Estimates for ideal, clean interfaces

ML-estimated r²SCAN+rVV10 predicts that Pbcn W2C (010)/I4/mcm W5Si3 (101) has a work of separation of 5.49 J/m^2.

ML-estimated r²SCAN+rVV10 predicts that P4/mmm TiAl (001)/P-43m Cu3TaS4 (100) (remark: this method failed a lab check: work of separation) has a work of separation of 2.94 J/m^2.